Estimates for ideal, clean interfaces

Compound  Method  Remark  W_sep [J/m^2]
cubic ZrN(100) on a cubic BaSnO3(110) substrate  ML-r2SCAN+rVV10  this method failed a lab check: work of separation  2.77
Be(0001) on Ca-terminated CaZrO3(010)  ML-r2SCAN+rVV10  this method failed a lab check: a work of adhesion's change between two substrates  1.31
cubic SrPd2(100) on a B20 PdGa(100) substrate  ML-r2SCAN+rVV10  -  2.36
cubic TiN(100) on a hexagonal HfB2(10-11) substrate  ML-r2SCAN+rVV10  -  2
MoSi2-type TaNi2(112) on a rock-salt GdSb(100) substrate  ML-r2SCAN+rVV10  -  2.86
orthorhombic ZrSi(001) on a rhombohedral NaYS2(0001) substrate  ML-r2SCAN+rVV10  this method failed a lab check: work of separation  0.46
bcc W(110) on a hexagonal SrAg5(0001) substrate  ML-r2SCAN+rVV10  -  2.92
P6/mmm YSi2(10-10) on P21/c NdSe2(100)  ML-r2SCAN+rVV10  this method failed a lab check: work of separation  0.63
C15 ScNi2(111) on a tetragonal Hf2Ge(101) substrate  ML-r2SCAN+rVV10  -  3.79
monoclinic Sr2B2O5(001) on a cubic TlBr(110) substrate  ML-r2SCAN+rVV10  -  0.82
tetragonal Sr4As2O(001) on a rhombohedral AlF3(01-12) substrate  ML-r2SCAN+rVV10  -  0.59
Fe(110) on V-terminated V2AlC(0001)  ML-r2SCAN+rVV10  this method has passed no lab check, and failed one on pairs that react  5.37